{"formula": "Fr2CsMg4Br11", "sg": "I4/mmm, no. 139", "xc": "ML-HSE06", "predicted band gap [eV]": 4.55}
{"formula": "BeCO3(001) surface", "sg": "Pmma, no. 51", "xc": "ML-r2SCAN+U+rVV10", "IP [eV]": 7.69}
{"formula": "SiS3", "sg": "P-1, no. 2", "xc": "ML-r2SCAN+rVV10", "compression modulus [GPa]": 15.4}
{"formula": "Al4GeO8", "sg": "C2/m", "xc": "ML-r2SCAN", "modulus of rigidity (G) [GPa]": 107}
{"formula": "Pd5Au4In", "sg": "Cmmm, no. 65", "xc": "ML-r2SCAN", "predicted band gap [eV]": 0.00}
{"formula": "Hf3La4Mg4(101) surface", "sg": "Pmn21, no. 31", "xc": "ML-r2SCAN", "surface energy per unit area [J m-2]": 0.97}
{"formula": "MnCoNiLu(110) surface", "sg": "F-43m, no. 216", "xc": "ML-r2SCAN", "Ead of H using r²SCAN [eV]": -0.95}
{"formula": "C8H7CuF3N4O4S", "sg": "Cc", "xc": "ML-r2SCAN+rVV10", "me* [mₑ]": 23.1}
{"formula": "Rb6SrCl8", "sg": "R-3, no. 148", "xc": "ML-r2SCAN+rVV10", "hole eff. mass [mₑ]": 14.0}
{"formula": "InGaN (18.75% In)/AlGaN (50% Al), strained to Al0.35Ga0.65N (0001)", "xc": "ML-HSE06+SOC", "remark": "this method failed a lab check", "conduction band discontinuity ΔEc (positive if higher in the second layer) [eV]": 1.15}
{"formula": "Ca4NbO4", "sg": "I4/mmm, no. 139", "xc": "ML-r2SCAN", "unscreened plasma frequency [eV]": 2.53}
{"formula": "Sn3GeO8", "sg": "Immm, no. 71", "case": "C at the O position (C(O))", "xc": "ML-HSE06", "remark": "further charges may be stable", "acceptor ionization energy (−/0) [eV]": 2.68}